Within ML-r2SCAN, Ca4Sc4CuAg3S12 (P21/m) is found to have an electron effective mass of 0.87 m₀.
the In4PbAg3(211) surface (I4/mcm) was studied in ML-r2SCAN+rVV10, where its E_surf equals 0.71 J/m2.
A V_{Te} center in Nb3Bi2Te5 (I-43m) was studied in ML-r2SCAN with HSE06 band edges (remark: further charges may be stable), where its charge-state transition level (0/+1) referenced to the VBM equals 0.54 eV.
Ag3Al3HfS8 (R-3m) was studied in ML-r2SCAN, where its electron effective mass equals 0.59 m₀.
Hf(0001) on Sc2O3(110) (bixbyite structure) was studied in ML-r2SCAN+rVV10 with HSE06 band edges, where its E_c − E_F at the interface equals 1.19 eV.
La2Al4SiIr8Pd4 (P-4m2) was studied in ML-r2SCAN, where its predicted energy gap equals 0.00 eV.
Within ML-r2SCAN+rVV10, the BaO(101) surface (P42/mbc) (from the bulk band edges) is found to have an IP of 3.10 eV.
Tl-doped Pd at 700 K was studied in ML-r2SCAN, where its grain-boundary segregation free energy ΔG_seg equals -0.26 eV.
Within ML-r2SCAN+rVV10 with HSE06 band edges, the NbPd3(112) (I4/mmm)/ThS2(100) (Pnma) interface (remark: this method failed a lab check) is found to have an E_c − E_F at the interface of -0.02 eV.
Ba6NiPt3 (P21/c) was studied in ML-r2SCAN, where its formation energy equals -0.54 eV/atom.
CdSe(100) (F-43m) with a Mg2NF(001) (I41/amd) overlayer was studied in ML-r2SCAN+rVV10 with HSE06 band edges, where its valence band offset E_v(film) − E_v(substrate) equals -0.16 eV.
Within ML-r2SCAN+rVV10, the HfCo6Ni3Te18(3-1-21) surface (R3) is found to have an E_surf of 0.67 J/m2.
Within ML-r2SCAN, Al-doped PbO glass (16 cation % Al) (remark: a learned potential made the glass) is found to have a dielectric constant κ (static) of 18.1.
Dy3Zn2In2B4Pt4 (P-3m1) was studied in ML-r2SCAN, where its plasma energy equals 3.72 eV.
the Hf2Zn3Se2SO4(103) surface (P4mm) was studied in ML-r2SCAN+rVV10, where its IP equals 5.43 eV.
DySi3O (R-3m) was studied in ML-r2SCAN+rVV10, where its G equals 68 GPa.